Surrogate-model predictions

- cubic SrO(100)/cubic KCl(100) interface: ML-predicted r2SCAN+rVV10 W_sep 0.3 J/m2